Output of a DFT surrogate

compound & space group & method & electron effective mass [m0] \\
\hline
NbSr$_{2}$N$_{3}$ & No. 36 & ML-r2SCAN & 0.9 \\
Al$_{5}$CuSe$_{8}$ & No. 111 & ML-r2SCAN & 0.3 \\
BaAl12O19 & P63mc & ML-r2SCAN & 0.5 \\
InTmY$_{3}$Na$_{3}$Se$_{8}$ & No. 2 & ML-r2SCAN+rVV10 & 0.6 \\
B$_{14}$H$_{10}$N$_{4}$S$_{2}$ & No. 14 & ML-r2SCAN+rVV10 & 4 \\
Mg$_{5}$Sb$_{2}$As$_{4}$S$_{8}$ & No. 148 & ML-r2SCAN+rVV10 & 0.4 \\
alpha-SnMnLi2S4 & - & ML-r2SCAN & 1.4 \\
InMnCsCl$_{6}$ & No. 149 & ML-r2SCAN+U+rVV10 & 0.9 \\
CoCaMo$_{2}$O$_{8}$ & No. 1 & ML-r2SCAN+U & 6 \\
Na3Ag3Ge7I2Br18 & Imma & ML-r2SCAN+rVV10 & 0.5 \\
PuCl$_{4}$ & No. 65 & ML-r2SCAN+rVV10 & 9 \\
BaO$_{8}$ & No. 88 & ML-r2SCAN & 5 \\
C$_{13}$H$_{14}$AgBrN$_{2}$O$_{4}$S$_{2}$ & No. 2 & ML-r2SCAN+rVV10 & 6 \\
MnFe4Cu3F20 & Pnma & ML-r2SCAN+U & 7 \\
Rb2C2Te & C2/c & ML-r2SCAN+rVV10 & 0.8 \\
Na$_{3}$BSb$_{2}$O$_{8}$ & No. 15 & ML-r2SCAN & 0.5 \\
Zr$_{3}$La$_{6}$Sr$_{3}$SiO$_{20}$ & No. 15 & ML-r2SCAN & 2.2 \\
VOI2 & P2 & ML-r2SCAN+U & 2.1 \\
Ge$_{10}$H$_{10}$Br$_{4}$ & No. 14 & ML-r2SCAN+rVV10 & 0.6 \\
AgIn$_{3}$Eu$_{4}$Br$_{12}$ & No. 63 & ML-r2SCAN+rVV10 & 0.6 \\
HfTaNbON4 & Cmc21 & ML-r2SCAN & 0.8 \\
Rb2SrPaTe4 & Pmc21 & ML-r2SCAN+rVV10 & 10 \\
CaSr$_{3}$Ge$_{2}$ & No. 72 & ML-r2SCAN & 0.24 \\
C2 Ca1 O6 Sr1 & Pmc21 & ML-r2SCAN & 1.2 \\
TiCrCuO$_{4}$ & No. 11 & ML-r2SCAN+U & 3 \\
CCrTiO$_{6}$ & No. 163 & ML-r2SCAN+U & 2.4 \\
Ca$_{3}$GeO$_{5}$ & No. 130 & ML-r2SCAN+rVV10 & 0.5 \\
V$_{3}$LaSr$_{3}$O$_{12}$ & No. 8 & ML-r2SCAN & 5 \\
C$_{9}$H$_{9}$N$_{3}$Se$_{2}$ & No. 2 & ML-r2SCAN+rVV10 & 4 \\
W$_{2}$Pt$_{3}$HgS$_{9}$ & No. 26 & ML-r2SCAN+rVV10 & 0.8 \\
SnZrNiO$_{6}$ & No. 150 & ML-r2SCAN+U & 3 \\
NbLaSr$_{2}$O$_{6}$ & No. 225 & ML-r2SCAN & 0.8 \\